Q: What does ML-r2SCAN give for aluminum containing dissolved ruthenium at 550 kelvin?
A: The grain boundary segregation free energy is -0.48 eV.

Task: estimate the ML-r2SCAN result for Sb in Cu at 750 K.
Answer: grain boundary segregation free energy -0.71 eV

Task: estimate the ML-r2SCAN result for C in Al at 700 K.
Answer: grain boundary segregation free energy -0.46 eV

Q: What does ML-r2SCAN give for S in Pt at 900 K?
A: The grain boundary segregation free energy is -1.14 eV.